# Properties predicted by machine learning (not calculations)

When Hf3S5 (Pnma, #62) is calculated with ML-DFT (r2SCAN), the cohesive energy is 6.03 eV/atom. We ran ML-DFT (r2SCAN) on CuBiS (Cc, #9) and found that its cohesive energy is 3.19 eV/atom. When RuSr2Si2 (C2/m, #12) is calculated with ML-r²SCAN+rVV10, the cohesive energy is 4.55 eV/atom. We ran ML-r²SCAN+rVV10 on BeGeSe3 (C222_1, #20) and found that its cohesive energy is 3.71 eV/atom. When NiFe3Sb12As4 (P1, #1) is calculated with ML-r²SCAN+rVV10, the cohesive energy is 3.26 eV/atom. We ran ML-r²SCAN+rVV10 on Ca10As4O3 (I4/mmm) and found that its cohesive energy is 4.45 eV/atom. We ran ML-r²SCAN+rVV10 on C6H10N2O2 (I4_1/acd, #142) and found that its cohesive energy is 4.54 eV/atom. When Si7B (P-43m, #215) is calculated with ML-r²SCAN+rVV10, the cohesive energy is 4.82 eV/atom. We ran ML-r²SCAN+rVV10 on BiNaTeSe (P4/nbm, #125) and found that its cohesive energy is 2.91 eV/atom. When Sr9CaSb6Au2 (Cmmm) is calculated with ML-r²SCAN+rVV10, the cohesive energy is 3.59 eV/atom. We ran ML-DFT (r2SCAN) on VTiAs (Pnma, #62) and found that its cohesive energy is 4.96 eV/atom. When Sr5P3I (P6_3/mcm, #193) is calculated with ML-r²SCAN+rVV10, the cohesive energy is 3.87 eV/atom. When NbRb3Se2S2 (Fmm2, #42) is calculated with ML-r²SCAN+rVV10, the cohesive energy is 3.98 eV/atom. When Y4HfGa9Ni15Au (I4/m) is calculated with ML-DFT (r2SCAN), the cohesive energy is 4.58 eV/atom. We ran ML-DFT (r2SCAN) on Ru2Na4Cs5ClO12 (P2, #3) and found that its cohesive energy is 3.74 eV/atom. We ran ML-DFT (r2SCAN) on Pt3NbMg2 (R-3m, #166) and found that its cohesive energy is 5.21 eV/atom. We ran ML-r²SCAN+rVV10 on ordered CrTe0.5Se1.5 (Pm, #6) and found that its cohesive energy is 3.63 eV/atom. When AlMn3 (Cm, #8) is calculated with ML-DFT (r2SCAN), the cohesive energy is 3.47 eV/atom. When PdAg4Ni2Ga12Sr2 (I4/mmm, #139) is calculated with ML-DFT (r2SCAN), the cohesive energy is 3.23 eV/atom. When Dy9MnGa15SiAu2 (Cmcm) is calculated with ML-DFT (r2SCAN), the cohesive energy is 4.11 eV/atom. When BiCu2As (P2_12_12_1, #19) is calculated with ML-r²SCAN+rVV10, the cohesive energy is 3.37 eV/atom. When InZn2Pd (P6_3/mmc, #194) is calculated with ML-DFT (r2SCAN), the cohesive energy is 2.63 eV/atom. When Co3FeK9F21 (P-1, #2) is calculated with ML-r²SCAN+rVV10, the cohesive energy is 4.08 eV/atom. We ran ML-DFT (r2SCAN) on Zn8Pd2Mn (Immm, #71) and found that its cohesive energy is 2.36 eV/atom. When Al2Ir2Mn2FeTi (P-4m2, #115) is calculated with ML-DFT (r2SCAN), the cohesive energy is 5.28 eV/atom. When LiKSn2Cl6 (R3) is calculated with ML-r²SCAN+rVV10, the cohesive energy is 3.34 eV/atom. We ran ML-DFT (r2SCAN) on Ca8Sc7PoRu16 (P4/mmm, #123) and found that its cohesive energy is 4.73 eV/atom. We ran ML-DFT (r2SCAN) on AuRe2Ga3 (P4/mmm, #123) and found that its cohesive energy is 4.46 eV/atom. We ran ML-DFT (r2SCAN) on Cr3In2O12 (Ia-3d, #230) and found that its cohesive energy is 4.66 eV/atom. We ran ML-DFT (r2SCAN) on OsSr2O6 (Cmmm, #65) and found that its cohesive energy is 5.20 eV/atom. When EuSn (Cmcm) is calculated with ML-DFT (r2SCAN), the cohesive energy is 3.49 eV/atom. We ran ML-DFT (r2SCAN) on Tl4Pd2Li3 (Pm, #6) and found that its cohesive energy is 2.63 eV/atom.